Within ML-r²SCAN, HfAuNb6 (space group Amm2) is found to have a longitudinal sound speed of 4.74 km/s.
Sc4FeAu12 (space group Im-3m) was studied in ML-r²SCAN, where its longitudinal sound speed equals 3.53 km/s.
Sc7In (space group I4/mmm) was studied in ML-r²SCAN, where its longitudinal sound speed equals 5.39 km/s.
TiTaS$_{4}$ (space group P2/m) was studied in ML-r2SCAN+rVV10, where its longitudinal sound speed equals 4.09 km/s.